Surrogate-model predictions

| Compound | Functional | Remark | Work of separation [J/m²] |
|---|---|---|---|
| film of Rh(001) on TiAl-terminated Ti₃AlC(111) | ML-r²SCAN+rVV10 | this method has passed no lab check, and failed one on pairs that react | 6.1 |
| Sb₂AsS₂(201̄)/AgBr(110) | ML-r²SCAN+rVV10 | - | 0.5 |
| Pm-3m KZnF3(110) on Pnma ScAlO3(100) | ML-r²SCAN+rVV10 | - | 1.37 |
| K(110)/CuAl₂(110) | ML-r²SCAN+rVV10 | - | 1.13 |
| BaAg₂(121)/MgNb₂O₆(100) | ML-r²SCAN+rVV10 | this method failed a lab check: work of separation | 1.78 |
| Ag(100)/Na₃As(101̄0) | ML-r²SCAN+rVV10 | this method failed a lab check: work of separation | 0.76 |
| Cu₂SnTe₃(101)/TaTe₂(201̄) | ML-r²SCAN+rVV10 | - | 0.45 |
| HfRu(110)/Pd₂Si(0001) | ML-r²SCAN+rVV10 | - | 3.76 |
| P21/c XeF3(11-1) on P4/nmm PbBrF(001) | ML-r²SCAN+rVV10 | - | 0.29 |
| Pd₃S(111)/SrNb₄O₆(001) | ML-r²SCAN+rVV10 | - | 1.81 |
| NbSe₃(001)/BaI₂(101) | ML-r²SCAN+rVV10 | this method failed a lab check: work of separation | 0.24 |
| Pm-3m KMgF3(110) on Pa-3 PtP2(100) | ML-r²SCAN+rVV10 | - | 0.55 |
| Cmcm Fe3Al2Si4(010) on Fm-3m Au(111) | ML-r²SCAN+rVV10 | - | 2.96 |
| Ca(111)/Co₂FeAl(100) | ML-r²SCAN+rVV10 | - | 2.63 |
| P63/mmc AuSn(10-10) on I4/mmm WSi2(001) | ML-r²SCAN+rVV10 | - | 1.72 |
| Nb₃Se₄(112̄0)/hexagonal CdSe(101̄0) | ML-r²SCAN+rVV10 | this method failed a lab check: work of separation | 0.55 |
| Pd(100)/Mo(100) | ML-r²SCAN+rVV10 | - | 4.87 |
| Fe(100)/NbB(010) | ML-r²SCAN+rVV10 | - | 4.2 |
| LaH₂(111)/FeCo(110) | ML-r²SCAN+rVV10 | - | 2.33 |
| Pd(110)/Sc₂O₂S(0001) | ML-r²SCAN+rVV10 | this method failed a lab check: work of separation | 1.22 |
| film of Rh(001) on Ta-terminated tungsten carbide-structured TaN(101̄1) | ML-r²SCAN+rVV10 | this method has passed no lab check, and failed one on pairs that react | 5.37 |
| MgPd(110)/TiPtSn(100) | ML-r²SCAN+rVV10 | this method failed a lab check: work of separation | 2.25 |
| LaMg(100)/Th₃N₄(0001) | ML-r²SCAN+rVV10 | this method failed a lab check: work of separation | 1.6 |
| P63/mmc Na3As(10-10) on R-3 ZnTiO3(0001) | ML-r²SCAN+rVV10 | - | 1.74 |
| TbHg(100)/YB₁₂(110) | ML-r²SCAN+rVV10 | - | 3.72 |
| LaNi₂(100)/LaBi(100) | ML-r²SCAN+rVV10 | - | 1.48 |
| Mo₃Ga(100)/Ta₅Ge₃(110) | ML-r²SCAN+rVV10 | - | 4.7 |
| Pbcn Mo2C(010) on Fm-3m ZrN(100) | ML-r²SCAN+rVV10 | - | 3.04 |
| Si₂CN₄(100)/RhF₃(101̄4) | ML-r²SCAN+rVV10 | - | 2.18 |
| Ca₃GeO(121)/K₂PdCl₆(110) | ML-r²SCAN+rVV10 | - | 2.02 |
| Cmcm TaB(001) on R-3m RbTmS2(10-14) | ML-r²SCAN+rVV10 | this method failed a lab check: work of separation | 1.37 |
| Hf₃Te₂(001)/NbPd₃(001) | ML-r²SCAN+rVV10 | - | 1.48 |